Estimates, from a fitted model

For each compound: ML-estimated optical dielectric constant; ML-estimated linear thermal expansion coefficient [10⁻⁶/K]
B2PtC4N4: 3.3 10.7
Rb₀.₀₆Ag₀.₉₄Br: 4.4 34.2
Mn₀.₆Mg₀.₄O: 3.9 11.3
BrF: 3.7 45.7
Fe₀.₅₂Cu₀.₄₈Cr₂S₄: 11 9.7
I₇K₃Te: 4.6 39.5
S₄TaYb: 8 10.4
Lu₂O₁₅Sm₆Zn₃: 4.1 9.6
BeAl₁.₈₃Cr₀.₁₇O₄: 3.0 6.8
Cd₀.₈₈Zn₀.₁₂O: 5.1 13.6
MnNiO₂: 5.2 10.9
F₇Pd₂Rb₃: 2.3 28.0
Ga0.43Al0.57P: 8 4.2
Na6BN3: 3.4 26.6
KC3F4: 2.1 35.4
Br₅N₇: 3.9 36.1